A fitted model's guesses for possibly hypothetical materials (not simulated directly).

We ran an ML model of a learned potential on amorphous Al0.47La0.34Si0.19O1.14N0.3 and found that its mass density ρ_m is 4.3 g/cm^3. We ran ML-r2SCAN+rVV10 on double-layer BiBr3 (remark: this method failed a lab check) and found that its work of adhesion is 0.18 J/m². We ran ML-DFT-HSE06 on amorphous Si28Te21Se51 (at.%) (remark: a learned potential made the glass) and found that its estimated band gap (tail states excluded) is 2.4 eV. We ran ML-DFT-HSE06 on a Mo3Np3O28Sr6V4(001) slab [P-1, No. 2] (from the bulk band edges) and found that its valence band maximum below the vacuum level is 4.4 eV. We ran ML-DFT-r2SCAN on amorphous B41H52Si7 at 1.976 g/cm³ (remark: a learned potential made the glass) and found that its DC dielectric constant is 8. We ran ML-DFT-PBEsol on a (021) slab of Nb-Zn compound NbZn3 [Pmmn, No. 59] and found that its electron work function is 4.4 eV. When the La-Pd-Ti compound LaPdTi [Pnma, No. 62] is calculated with ML-DFT-r2SCAN, the intraband plasma frequency is 2.1 eV. When La5C4S [Cm] is calculated with ML-DFT-r2SCAN, the intraband plasma frequency is 1.9 eV.